Surrogate-model predictions for materials that may not exist (not simulated directly).

With ML-r2SCAN+U shifted to the HSE06 gap, we obtain for B₂F₈In (C2/c) a νd of 25.8.
Calculations on AgBrF₃Ga (P1) with ML-r2SCAN+rVV10 shifted to the HSE06 gap yield a νd of 38.8.